Estimates from a network trained on simulations:

We ran ML-r2SCAN on crystalline CuZn on amorphous HfSiO4 (remark: a learned potential made the glass) and found that its rigid work of separation is 0.42 J m-2.

We ran ML-r2SCAN on crystalline Nb3Ca/amorphous Al2O3, interfacial oxygen 2 nm⁻² (remark: a learned potential made the glass) and found that its rigid work of separation is 3.13 J m-2.

We ran ML-r2SCAN on Os3Al/amorphous Al2O3 (remark: a learned potential made the glass) and found that its rigid work of separation is 2.07 J m-2.

When VRu/amorphous SiO2 is calculated with ML-r2SCAN (remark: a learned potential made the glass), the rigid work of separation is 1.60 J m-2.

We ran ML-r2SCAN on Tc3Ta on amorphous Al2O3 (remark: a learned potential made the glass) and found that its rigid work of separation is 2.38 J m-2.

When Ca3Hf/amorphous HfO2 is calculated with ML-r2SCAN (remark: a learned potential made the glass), the rigid work of separation is 3.02 J m-2.

We ran ML-r2SCAN on Zr3Si on amorphous ZrO2 (remark: a learned potential made the glass) and found that its rigid work of separation is 3.77 J m-2.

We ran ML-r2SCAN on crystalline Pd3AlC4/amorphous ZrO2, interfacial oxygen 7 nm⁻² (remark: a learned potential made the glass) and found that its rigid work of separation is 3.25 J m-2.

When largely disordered Hf3Zr/amorphous ZrO2 is calculated with ML-r2SCAN (remark: a learned potential made the glass), the rigid work of separation is 4.69 J m-2.

When LaIr/amorphous SiO2 is calculated with ML-r2SCAN (remark: a learned potential made the glass), the rigid work of separation is 1.77 J m-2.

We ran ML-r2SCAN on largely disordered Tl3Mo/amorphous ZrO2 (remark: a learned potential made the glass) and found that its rigid work of separation is 0.64 J m-2.

We ran ML-r2SCAN on Au3W on amorphous Al2O3 with 7 O/nm² between them (remark: a learned potential made the glass) and found that its rigid work of separation is 2.21 J m-2.

When crystalline W3TiN4/amorphous HfO2 is calculated with ML-r2SCAN (remark: a learned potential made the glass), the rigid work of separation is 2.39 J m-2.

We ran ML-r2SCAN on crystalline Ti3HfN4/amorphous Al2O3 (remark: a learned potential made the glass) and found that its rigid work of separation is 1.37 J m-2.

We ran ML-r2SCAN on WTi/amorphous Al2O3 (remark: a learned potential made the glass) and found that its rigid work of separation is 3.48 J m-2.

We ran ML-r2SCAN on largely disordered AlPt/amorphous Al2O3 (remark: a learned potential made the glass) and found that its rigid work of separation is 2.19 J m-2.